ML-r2SCAN+rVV10 gives glassy Si23.1La6.9Ge4.5O65.5 (remark: a learned potential made the glass) a mass per unit volume of 3.38 g/cc.
ML-r2SCAN+rVV10 gives glassy germanium-arsenic-tellurium (13 at.% Ge, 31 at.% As and 56 at.% Te) (remark: a learned potential made the glass) a mass per unit volume of 5.29 g/cc.